Properties predicted by machine learning:

crystal	space group	theory	ionization energy [eV]
In1 Na1 S2 (100)	Pna2_1	ML-r²SCAN	5.77
B4 O15 Ti3 Y2 (110)	Fdd2	ML-r²SCAN	7.14